Learned estimates of DFT results for materials that may not exist.

Calculations on H in an interstitial position in rhombohedral BiGaSe₃ (R3m) with ML-DD-RSH-CAM (remark: further charges may be stable) yield a donor level (+/0) above E_v of 1.14 eV.

With ML-DD-RSH-CAM, we obtain for a substitutional N impurity at the O site in trigonal SrAg₂MgV₂O₈ (P3̄) (remark: further charges may be stable) a donor level (+/0) above E_v of 1.66 eV.

With ML-DD-RSH-CAM, we obtain for a substitutional F impurity at the Te site in rhombohedral Ge₄TeO₃ (R3m) (remark: further charges may be stable) a donor level (+/0) above E_v of 0.72 eV.

With ML-r²SCAN with HSE06 band edges, we obtain for a substitutional Mg impurity at the Cu site in tetragonal CuGa₂AsS₂ (I4̄m2) (remark: further charges may be stable) a donor level (+/0) above E_v of 1.12 eV.

With ML-DD-RSH-CAM, we obtain for a substitutional Co impurity at the Sr site in tetragonal SrSnO₃ (I4/mcm) (remark: further charges may be stable) a donor level (+/0) above E_v of 2.07 eV.

Calculations on a Se-site vacancy in tetragonal Bi₂O₂Se (I4/m) with ML-DD-RSH-CAM (remark: further charges may be stable) yield a donor level (+/0) above E_v of 1.52 eV.

Calculations on a substitutional Sn impurity at the Ga site in tetragonal CuGaSe₂ (I4̄2d) with ML-r²SCAN with HSE06 band edges (remark: further charges may be stable) yield a donor level (+/0) above E_v of 1.19 eV.

Calculations on a Ge-on-Mg antisite in olivine-type Mg₂GeSe₄ with ML-r²SCAN with HSE06 band edges (remark: further charges may be stable) yield a donor level (+/0) above E_v of 0.83 eV.

With ML-HSE06, we obtain for a C-on-Tl antisite in tetragonal KTl(CN)₄ (I4₁/a) (remark: further charges may be stable) a donor level (+/0) above E_v of 3.91 eV.

Calculations on an O-site vacancy in orthorhombic Ga₃O₃N (Imm2) with ML-HSE06 (remark: further charges may be stable) yield a donor level (+/0) above E_v of 1.58 eV.

With ML-r²SCAN+rVV10 with HSE06 band edges, we obtain for an Y-on-Cu antisite in monoclinic BaYFe₁₂CuSe₁₈ (C2/c) (remark: further charges may be stable) a donor level (+/0) above E_v of 1.25 eV.

Calculations on the Ag self-interstitial in orthorhombic AgAlTe₂ (Pna2₁) with ML-HSE06 (remark: further charges may be stable) yield a donor level (+/0) above E_v of 1.80 eV.

With ML-r²SCAN with HSE06 band edges, we obtain for H in an interstitial position in perovskite CaSnO₃ (remark: further charges may be stable) a donor level (+/0) above E_v of 4.15 eV.

With ML-HSE06, we obtain for a Mg-site vacancy in monoclinic Mg₂Ge₂As₃P (C2) (remark: further charges may be stable) a donor level (+/0) above E_v of 0.33 eV.

Calculations on the S self-interstitial in cubic CaCd₃S₄ (P4̄3m) with ML-HSE06 (remark: further charges may be stable) yield a donor level (+/0) above E_v of 0.56 eV.

With ML-r²SCAN with HSE06 band edges, we obtain for Al on Zn's site in BeZnSi2P4 (I-4) (remark: further charges may be stable) a donor level (+/0) above E_v of 1.93 eV.